Machine-learning estimates, not calculations

compound	symmetry	system	theory	result
monoclinic ZrO2	P21/c	Y on Zr's site next to interstitial Mn	estimated HSE06	fixed-charge binding energy for Y_Zr(-1) + Mn_i(0) → Y_Zr–Mn_i(-1) 0.17 eV
4H-SiC	-	Mg atom occupying a Si site beside a F atom occupying a Si site	surrogate HSE06	energy released by the reaction F_Si(+1) + Mg_Si(0) → F_Si–Mg_Si(+1) 2.61 eV